Estimated by a model fitted to DFT

When the cubic HfIr3(110)/monoclinic Bi2In4S9(001) interface is calculated with ML-estimated r2SCAN+rVV10 (remark: this method failed a lab check: work of separation), the work of separation W_sep is 2.84 J m⁻².
When the hexagonal vanadium diboride (10-11)/cubic indium phosphide (111)B interface is calculated with ML-estimated r2SCAN+rVV10 (remark: this method failed a lab check: work of separation), the work of separation W_sep is 1.89 J m⁻².
We ran ML-estimated r2SCAN+rVV10 on the cubic Cu3Au(111)/hexagonal thulium(0001) interface and found that its work of separation W_sep is 3.33 J m⁻².
We ran ML-estimated r2SCAN+rVV10 on I4/mmm NbPd3(001) on Fm-3m BaO(100) (remark: this method failed a lab check: work of separation) and found that its work of separation W_sep is 2.36 J m⁻².
When the tetragonal ditantalum silicide (112)/hexagonal vanadium aluminum carbide (0001) interface is calculated with ML-estimated r2SCAN+rVV10, the work of separation W_sep is 4.99 J m⁻².
When the trigonal tantalum hemicarbide (10-10)/orthorhombic copper zinc silicon sulfide (010) interface is calculated with ML-estimated r2SCAN+rVV10 (remark: this method failed a lab check: work of separation), the work of separation W_sep is 2.24 J m⁻².
When the cubic LaMg(110)/hexagonal yttrium fluorosulfide (10-10) interface is calculated with ML-estimated r2SCAN+rVV10 (remark: this method failed a lab check: work of separation), the work of separation W_sep is 1.12 J m⁻².
We ran ML-estimated r2SCAN+rVV10 on the monoclinic Cu6Sn5(100)/rhombohedral barium hexafluorogermanate (01-12) interface (remark: this method failed a lab check: work of separation) and found that its work of separation W_sep is 0.46 J m⁻².
We ran ML-estimated r2SCAN+rVV10 on nickel(001) on top of silicon nitride (10−10) (β-silicon nitride type) (remark: this method failed its lab check) and found that its work of separation W_sep is 3.02 J m⁻².
When Pm-3m TiRe(111) on Pmc21 AlGaN2(100) [wurtzite (11-20)] is calculated with ML-estimated r2SCAN+rVV10 (remark: this method failed a lab check: work of separation), the work of separation W_sep is 3.46 J m⁻².
We ran ML-estimated r2SCAN+rVV10 on the cubic ScNi2(111)/tungsten(100) [Im-3m] interface and found that its work of separation W_sep is 4.92 J m⁻².
When P63/mmc TaS2(0001) on Pca21 ZrO2(210) is calculated with ML-estimated r2SCAN+rVV10 (remark: this method failed a lab check: work of separation), the work of separation W_sep is 0.49 J m⁻².
We ran ML-estimated r2SCAN+rVV10 on the cubic yttrium antimonide (100)/rhombohedral KErTe2(10-11) interface (remark: this method failed a lab check: work of separation) and found that its work of separation W_sep is 0.39 J m⁻².
When the orthorhombic YCuS2(100)/cubic barium zirconate (100) interface is calculated with ML-estimated r2SCAN+rVV10, the work of separation W_sep is 0.86 J m⁻².
We ran ML-estimated r2SCAN+rVV10 on the cubic Co2MnSi(111)/orthorhombic nickel monoboride (110) interface and found that its work of separation W_sep is 4.09 J m⁻².
When Fd-3m PrMg2(111) on Fm-3m Rb2O(111) is calculated with ML-estimated r2SCAN+rVV10 (remark: this method failed a lab check: work of separation), the work of separation W_sep is 0.65 J m⁻².